Compound & Space group & System & Theory & Remark & Result \\
\hline
amorphous Sn56Si24In13Mg7 oxide & - & - & ML-r2SCAN+rVV10 & a learned potential made the glass & energy of formation -2.09 eV atom⁻¹ \\
amorphous 39.9Ta2O5·60.1SiO2 & - & - & ML-DFT (r2SCAN) & a learned potential made the glass & estimated band gap including tail states 3.91 eV \\
orthorhombic Be1 Cd2 S1 Te2 & Cmc21 & - & ML-r2SCAN+rVV10 & - & compression modulus 54 GPa \\
amorphous SiO2/HfO2 with an oxide layer of 75% Cu and 25% Ba & - & - & ML-DFT (r2SCAN) & a learned potential made the glass; this method failed a lab check; the HfO2 is largely crystalline & Vth change -0.880 V \\
tetragonal Pa1 Rh1 Se1(001) surface & P4/nmm & - & ML-r2SCAN+rVV10 & - & surface energy σ 0.52 J m-2 \\
Pt3Si on 6H-SiC(0001) & - & - & ML-r2SCAN with HSE06 band edges & this method failed a lab check & n-SBH 1.63 eV \\
trigonal Cl18 Er1 Fr1 Nb6 & P-31c & - & ML-r2SCAN+rVV10 & - & compression modulus 26.4 GPa \\
Fm-3m SrSe(100) on R-3m MgB9N(10-11) & - & - & ML-r2SCAN+rVV10 with HSE06 band edges & - & Ev(SrSe) - Ev(MgB9N) -0.91 eV \\
double perovskite Ca2InOsO6(110) surface & - & - & ML-DFT (r2SCAN) & - & surface energy σ 1.41 J m-2 \\
HfSi2 contact on ZnO(0001) & - & - & ML-r2SCAN with HSE06 band edges & this method failed a lab check & n-SBH -0.87 eV \\
K0.5Na0.5NbO3/PbHfO3 heterojunction, (001) orientation, at the in-plane lattice constant of GdScO3 & - & - & an ML model of a dielectric-dependent hybrid + SOC & this method failed a lab check & Ev(K0.5Na0.5NbO3) - Ev(PbHfO3) -0.77 eV \\
Ca2Cu3AuGe4 & P-4m2 & - & ML-DFT (r2SCAN) & - & shear modulus 31.1 GPa \\
GaN channel with an amorphous B0.7La0.3O1.5 dielectric & - & - & ML-r2SCAN with hybrid band edges & a learned potential made the glass; this method failed a lab check & ΔEc (B0.7La0.3O1.5 relative to GaN) 3.33 eV \\
rhombohedral As4 Cu4 S3 Se1 Si4 & R3m & H_i & an ML model of the study of a defect (r2SCAN, against HSE06's band edges) & further charges may be stable & E_form (mid-gap Fermi level, growth conditions favoring the defect) 1.60 eV \\
Y(0001)/LaPO4(010) & - & - & ML-r2SCAN+rVV10 with HSE06 band edges & - & n-SBH 2.19 eV \\
SeO2(100)/SiC(110) (F-43m) junction & - & - & ML-r2SCAN+rVV10 with HSE06 band edges & - & Ev(SeO2) - Ev(SiC) -1.27 eV \\
rhombohedral Be1 O3 Pd1(11-20) surface & R3c & from the bulk band edges & ML-DFT (r2SCAN) & - & ionization potential (IP) 7.69 eV \\
triclinic NiTa2O8·4H2O & P-1 & - & ML-r2SCAN+U+rVV10 & - & shear modulus 25.0 GPa \\
amorphous Al74Si17Zr9 oxide & - & - & ML-r2SCAN with HSE06's shift & a learned potential made the glass; this method failed a lab check & estimated Tauc band gap 5.72 eV \\
rhombohedral K1 La1 Te2 & R-3m & Zr_La & ML-DD-RSH-CAM & further charges may be stable & ε(+1/0) − Ev 1.91 eV \\
Ta(110)/TiB(101) & - & - & ML-r2SCAN+rVV10 & this method failed a lab check & W_sep 4.84 J m-2 \\
Ni3Ge2Al2 & R-3m & - & ML-DFT (r2SCAN) & - & ωp 5.37 eV \\
amorphous HfO2 with a crystalline Nb3RuN4 metal gate, with 2 interfacial O atoms per nm² & - & - & ML-DFT (r2SCAN) & a learned potential made the glass & rigid work of separation 3.67 J m-2 \\
Ir(111)/MgSiN2(100) & - & - & ML-r2SCAN+rVV10 with HSE06 band edges & - & n-SBH 3.54 eV \\